{"compound": "BiMnSnO6", "space_group": "P42nm", "system": "(100) surface, from the bulk band edges", "method": "ML-DFT (r2SCAN)", "ionization potential [eV]": 6.62}
{"compound": "rhodium platinum silicide RhPt2Si6", "space_group": "Immm", "system": "(107) slab", "method": "ML-DFT (r2SCAN)", "work function Φ [eV]": 4.87}
{"compound": "AgVWO6", "space_group": "P3", "method": "ML-hybrid DFT (HSE06)", "enthalpy of formation [eV/atom]": -1.85}
{"compound": "film of PbI2 (0001) (P6_3mc) [4H polytype] on RbLuO2 (0001) (R-3m)", "method": "ML-r²SCAN+rVV10 with HSE06 band edges", "VBO (film − the substrate) [eV]": -2.02}
{"compound": "SrPO2", "space_group": "R-3m", "method": "ML-HSE06, on the structure from r²SCAN", "ε_inf": 3.39}
{"compound": "NbPt2 on diamond(001)", "method": "ML-DFT (r2SCAN)", "interface energy [J/m²]": 4.46}
{"compound": "melt-quenched amorphous hafnium silicon tantalum oxide (Hf0.43Si0.42Ta0.15O2.075)", "method": "ML-DFT (r2SCAN)", "remark": "a learned potential made the glass", "zero-frequency dielectric constant": 10.1}
{"compound": "melt-quenched amorphous Si14.7Sc12.7Y12.3O47.7N12.7", "method": "ML-DFT (r2SCAN)", "remark": "a learned potential made the glass", "formation energy per atom [eV/atom]": -3.01}
{"compound": "film of CaSe (100) (Fm-3m) on AgAlO2 (10-10) (P6_3/mmc)", "method": "ML-r²SCAN+rVV10 with HSE06 band edges", "VBO (film − the substrate) [eV]": 1.58}
{"compound": "LiMg2Fe3O4(GaO3)2(010)", "space_group": "Pbam", "method": "ML-r²SCAN+U", "surface energy γ [J/m²]": 1.25}
{"compound": "BaTiO3 (100) (P4mm) covered by GeS (100) (Pnma)", "method": "ML-r²SCAN+rVV10", "remark": "this method failed a lab check", "interfacial work of separation [J/m²]": 0.63}
{"compound": "Ta-Ru-Pt-Sn compound Ta2RuPtSn2", "space_group": "I-42d", "system": "Sb incorporated on the Sn sublattice (Sb(Sn)), under the most favorable growth conditions for the defect", "method": "ML-r²SCAN with HSE06 band edges", "remark": "further charges may be stable", "formation energy ΔE_f with the Fermi level at the center of the bandgap [eV]": 0.11}
{"compound": "Bi2NiSiS6", "space_group": "Pnma", "method": "ML-r²SCAN+rVV10", "predicted E_gap [eV]": 1.03}
{"compound": "Al0.8125In0.1875N/Ga0.5625Al0.4375N grown on GaN(0001)", "method": "ML-HSE06 with spin–orbit coupling", "remark": "this method failed a lab check", "CBO (second layer − the first layer) [eV]": 0.19}
{"compound": "LiTl2USe4", "space_group": "P-421c", "system": "Cu on Tl's site, in the growth that favours it most", "method": "ML-r²SCAN with HSE06 band edges", "remark": "further charges may be stable", "formation energy ΔE_f with the Fermi level at the center of the bandgap [eV]": 0.65}
{"compound": "TlSrBr2Cl", "space_group": "Cmcm", "method": "ML-r²SCAN+rVV10", "hole effective mass m_p* [m0]": 1.87}
{"compound": "film of NaLuS2 (0001) (R-3m) on BAs (111)B (F-43m)", "method": "ML-r²SCAN+rVV10 with HSE06 band edges", "VBO (film − the substrate) [eV]": -0.64}
{"compound": "barium nickel tantalum oxide BaNiTa2O7", "space_group": "P-1", "method": "ML-r²SCAN+U and HSE06", "ε_inf": 4.16}
{"compound": "Fe-Mg-Al compound Fe2Mg2Al", "space_group": "R-3m", "system": "(01-15) slab", "method": "an ML model of the study of adsorption in HSE06 (starting from r²SCAN+rVV10's structures)", "adsorption energy E_ads of CO calculated with the HSE06 hybrid functional [eV]": -1.62}
{"compound": "Na8Y2Nb14WO45", "space_group": "C2", "method": "ML-DFT (r2SCAN)", "electron effective mass m* [m0]": 2.04}
{"compound": "Ti18InIr7C22N3", "space_group": "P2_1/c", "method": "ML-DFT (r2SCAN)", "modulus of rigidity [GPa]": 167}
{"compound": "Ti3O (0001) (P-31c) covered by Ca2SiO4 (010) (Pnma)", "method": "ML-r²SCAN+rVV10", "remark": "this method failed a lab check", "interfacial work of separation [J/m²]": 2.02}
{"compound": "amorphous Si68La32 oxynitride with 40% N", "method": "ML-DFT (r2SCAN)", "remark": "a learned potential made the glass", "zero-frequency dielectric constant": 13.1}
{"compound": "Ba-Ca-Mg compound Ba4CaMg", "space_group": "P4/mmm", "method": "ML-DFT (r2SCAN)", "ω_p [eV]": 2.04}